Learned estimates of DFT results for known or invented materials:

a cubic RuAl(110)/cubic Ge(100) stack, coincidence cell 3 was studied in ML-r2SCAN+rVV10 with HSE06 band edges (remark: this method failed a lab check), where its n-type Schottky barrier height equals 0.62 eV.
Ge4Te3Se in Pm was studied in ML-r2SCAN meta-GGA, where its high-frequency dielectric constant ε∞ (r2SCAN) equals 27.7.
B2MgO4 in C2/m was studied in ML-r2SCAN+rVV10, where its bulk elastic modulus equals 143 GPa.
FeB4 on GaAs(001) was studied in ML-r2SCAN meta-GGA, where its γ_int equals 1.92 J m-2.